Estimates, from a fitted model

For each compound: ML-estimated formation enthalpy [eV atom⁻¹]; ML-estimated bulk modulus [gigapascals]; ML-estimated thermal conductivity k [W/(cm K)]; ML-estimated Debye temperature [kelvin]
Fe3In4: 0.02 92 0.030 263
LuBr₃ (lutetium bromide): -2.1 17.7 0.015 136
Nb₄.₇₇Te₃.₂S₀.₈: -0.58 98 0.035 257
GeS₀.₀₅Se₀.₉₅: -0.28 36.1 0.015 223
orthorhombic TlH₃ (Pnma): 0.31 16.9 0.023 157
Eu₀.₀₅Ga₆La₀.₉₅: -0.37 71 0.18 297
HoO (holmium monoxide): -3.1 149 0.25 361
Ta₁.₀₃Cs₁.₉₅K₀.₀₅: 0.28 9.6 0.014 80.1
LiAlS₂ (lithium aluminum disulfide): -1.5 50 0.10 420
PbGeSe₃: -0.41 28.5 0.0064 165
K₂ZnH₄ (potassium tetrahydridozincate): -0.31 16.4 0.020 295
GeAsNO₂: -1.0 44.5 0.068 362
PdSi₃: -0.19 126 0.18 412
Y₃SbS₇: -1.7 60 0.011 303
BaMn₂Se₀.₂₈S₂.₇₂: -1.5 52 0.012 283
Hg₂Te₃O₈: -1.0 39.8 0.011 182